Output of a DFT surrogate (not simulated directly)

[ML-r2SCAN+rVV10] C19H12O2As2 (P1): hole mass = 8.3 m_e
[ML-r2SCAN] BaNdAlO₄ (P2₁2₁2₁): hole mass = 3.8 m_e
[ML-r2SCAN] Gd₃Sc₁₃O₂₄ (C2): hole mass = 6.7 m_e
[ML-r2SCAN] K₂Ba₅Mg₂H₁₆ (P1̄): hole mass = 1.61 m_e